{"compound": "Ag2MgZrS4(100) slab", "space_group": "I-4", "method": "an ML model of the study of adsorption in HSE06 (starting from r2SCAN+rVV10's structures)", "O adsorption energy (HSE06) [eV]": 1.07}
{"compound": "HfSnSe3", "space_group": "Pnma", "method": "ML-DFT-r2SCAN", "mh* [m0]": 0.72}
{"compound": "vanadium in aluminum at 600 K", "method": "ML-DFT-r2SCAN", "grain boundary segregation free energy [eV]": -0.22}
{"compound": "C7H11NO4", "space_group": "P21", "method": "ML-r2SCAN+rVV10", "effective mass of electrons [m0]": 7.0}
{"compound": "lutetium scandium oxide (LuScO3)", "space_group": "Pm", "system": "(010) facet", "method": "ML-DFT-r2SCAN", "surface formation energy [J m-2]": 1.48}
{"compound": "glassy Mg22.5Hf12.5Nb4.8B3.5O40.9N15.9", "method": "ML-DFT-r2SCAN", "remark": "a learned potential made the glass", "static relative permittivity": 16.1}
{"compound": "LaAgP2Se6 in bilayer form", "method": "ML-r2SCAN+rVV10", "remark": "this method failed a lab check", "work of separation [J m-2]": 0.261}
{"compound": "NiMgSiO4", "space_group": "Pnma", "method": "ML-DFT-r2SCAN", "remark": "without LO-TO splitting", "maximum zone-center phonon frequency (no LO-TO splitting) [cm⁻¹]": 990}
{"compound": "C5H11IN2OS", "space_group": "P-1", "method": "ML-r2SCAN+rVV10", "predicted band gap [eV]": 3.58}
{"compound": "P21/m ZrSe3(101) on P42/nmc ZrO2(101), fit 2", "method": "ML-r2SCAN+rVV10 with HSE06 band edges", "valence band step from the substrate to the film [eV]": 3.09}
{"compound": "lead in palladium at 550 K", "method": "ML-DFT-r2SCAN", "grain boundary segregation free energy [eV]": -0.35}
{"compound": "Zr2Ni(211) [I4/mcm]/ZnTe(110) [F-43m]", "method": "ML-r2SCAN+rVV10 with HSE06 band edges", "remark": "this method failed a lab check", "barrier height ΦBn [eV]": 0.83}
{"compound": "MgHg2Se3", "space_group": "Imm2", "method": "ML-DFT-r2SCAN", "electronic contribution to the dielectric constant from r2SCAN": 8.2}
{"compound": "ZrRh3(100) [Pm-3m]/CaCO3(0001) [R-3c]", "method": "ML-r2SCAN+rVV10 with HSE06 band edges", "remark": "this method failed a lab check", "barrier height ΦBn [eV]": 3.10}
{"compound": "SrAl2H8", "space_group": "C2/m", "method": "ML-DFT-r2SCAN", "effective mass of electrons [m0]": 0.64}
{"compound": "Sb2Te(0001) [P-3m1] on a Ni2Si(001) [Pnma] substrate, coincidence cell 4", "method": "ML-r2SCAN+rVV10", "remark": "this method failed a lab check", "work of separation [J m-2]": 1.59}
{"compound": "NaYS2(10-14) [R-3m]/Ba3TiS5(001) [I4/mcm], coincidence cell 2", "method": "ML-r2SCAN+rVV10 with HSE06 band edges", "valence band step from the substrate to the film [eV]": -1.24}
{"compound": "glassy Si18.3In11.4Ca8.4O62", "method": "ML-r2SCAN+rVV10", "remark": "a learned potential made the glass", "ρ [g/cm^3]": 3.86}
{"compound": "bilayer PdAsS", "method": "ML-r2SCAN+rVV10", "remark": "this method failed a lab check", "work of separation [J m-2]": 0.458}
{"compound": "glassy Mg18.3Si17.1Ta3.5O61.2", "method": "ML-DFT-r2SCAN", "remark": "a learned potential made the glass", "formation energy E_f [eV/atom]": -2.93}
{"compound": "W6Mo5Cr", "space_group": "P-1", "method": "ML-DFT-r2SCAN", "plasma frequency ωp [eV]": 5.97}
{"compound": "MgAs2N4", "space_group": "R-3", "method": "ML-DFT-HSE06", "predicted band gap [eV]": 3.97}
{"compound": "RhV3O9", "space_group": "C2/c", "method": "ML-DFT-r2SCAN", "mh* [m0]": 2.83}
{"compound": "ordered Sr0.75Ca0.25Mg2O3", "space_group": "Immm", "method": "ML-DFT-HSE06", "predicted band gap [eV]": 4.83}